Machine-learning estimates, not calculations

## monoclinic HfO2 (P21/c), Al on Hf's site next to interstitial N
ML-HSE06 results
E_bind for Fermi level in the middle of the gap (positive means attraction): 0.77 eV

## 4H-CSi (No. 186), defect pair of C-site Al and the Ni interstitial (Al(C)–Niᵢ)
ML-HSE06 results
E_bind for neutral defects (positive means attraction): 1.18 eV

## hexagonal GeO₂, defect pair of Ge-site Sc and the Be interstitial (Sc(Ge)–Beᵢ)
estimated HSE06 results
E_bind for neutral defects (positive means attraction): 4.24 eV

## AlN (No. 186), diffusion of interstitial Ti, wurtzite, charge state 0
ML-estimated r2SCAN results
migration barrier: 2.26 eV

## β-Ga2O3 (C2/m), Ca on Ga's site next to interstitial Cl
surrogate HSE06 results
E_bind for neutral defects (positive means attraction): 2.86 eV

## beta-N₄Si₃, defect pair of Si-site Ga and a Si antisite on the N site (GaSi–SiN)
ML-HSE06 results
E_bind for Ga(Si)⁻¹ + Si(N)⁻¹ -> (Ga(Si)-Si(N))⁻² (positive means attraction): -0.48 eV

## Y2O3 (Ia-3), Ar migration by the interstitial mechanism, bixbyite, charge 0
ML-r2SCAN results
migration barrier: 1.26 eV

## bixbyite In₂O₃ (No. 206), defect pair of O-site Te and the Cu interstitial (Te(O)–Cuᵢ)
surrogate HSE06 results
E_bind for Te(O)⁺⁶ + Cuᵢ⁺² -> (Te(O)-Cuᵢ)⁺⁸ (positive means attraction): -2.8 eV

## h-BN (P63/mmc), K on B's site next to interstitial O
ML-estimated HSE06 results
remark: shallow levels aren't counted
double acceptor level (-1/-2) above E_v: 3.28 eV

## romarchite (OSn), defect pair of Sn-site Be and Sn-site Mo (BeSn–MoSn)
ML-predicted HSE06 results
E_bind for Be(Sn)⁰ + Mo(Sn)⁺² -> (Be(Sn)-Mo(Sn))⁺² (positive means attraction): 0.22 eV

## wurtzite BeO, defect pair of O-site F and the N interstitial (F(O)–Nᵢ)
ML-predicted HSE06 results
remark: shallow levels aren't counted
double donor level (+2/+1) below E_c: 7.82 eV

## sinoite (N₂OSi₂), defect pair of Si-site Be and O-site F (BeSi–FO)
ML-estimated HSE06 results
E_bind for Be(Si)⁻¹ + F(O)⁺¹ -> (Be(Si)-F(O))⁰ (positive means attraction): 2.23 eV

## Si (No. 227), diffusion of interstitial Cr, diamond-cubic, charge state 0
ML-estimated r2SCAN results
migration barrier: 1.01 eV

## wurtzite GaN, defect pair of Ga-site Mn and Ga-site Nb (MnGa–NbGa)
ML-predicted HSE06 results
E_bind for Mn(Ga)⁰ + Nb(Ga)⁺² -> (Mn(Ga)-Nb(Ga))⁺² (positive means attraction): 0.34 eV

## C (No. 227), C-vacancy-assisted migration of C-site Ni, diamond-cubic, charge state +2
ML-predicted HSE06 results
migration barrier: 8.44 eV

## rhombohedral perovskite AlLaO₃, defect pair of La-site Ca and Al-site P (CaLa–PAl)
estimated HSE06 results
E_bind for Ca(La)⁻¹ + P(Al)⁰ -> (Ca(La)-P(Al))⁻¹ (positive means attraction): 0.12 eV

## GaP (No. 216), diffusion of interstitial Sn, zinc-blende, charge state +2
ML-predicted HSE06 results
migration barrier: 1.39 eV

## Cu2O (Pn-3m), Hf migration by the interstitial mechanism, cuprite, charge +4
surrogate HSE06 results
migration barrier: 1.09 eV

## wurtzite OZn, defect pair of O-site F and the Ni interstitial (F(O)–Niᵢ)
ML-predicted HSE06 results
E_bind for Fermi level at the conduction band minimum (positive means attraction): 0.11 eV

## zinc-blende AsGa (No. 216), defect pair of an As antisite on the Ga site and Ga-site Ca (AsGa–CaGa)
surrogate HSE06 results
remark: shallow levels aren't counted
donor level (+1/0) above E_v: 0.79 eV

## α-Al2O3 (R-3c), Ti on Al's site next to interstitial Mn
ML-predicted HSE06 results
E_bind for Fermi level in the middle of the gap (positive means attraction): 0.69 eV

## zircon-type HfO₄Si, defect pair of Si-site Mg and the F interstitial (Mg(Si)–Fᵢ)
ML-HSE06 results
E_bind for Mg(Si)⁺¹ + Fᵢ⁺¹ -> (Mg(Si)-Fᵢ)⁺² (positive means attraction): 1.23 eV

## SZn (No. 216), Zn-vacancy-assisted migration of Zn-site Hf, zinc-blende, charge state 0
surrogate r2SCAN results
migration barrier: 1.57 eV

## GaInO₄Zn (No. 10), defect pair of In-site As and Ga-site Sr (AsIn–SrGa), an ordered alloy
surrogate HSE06 results
remark: shallow levels aren't counted
transition level (+1/-1) above E_v: 2.79 eV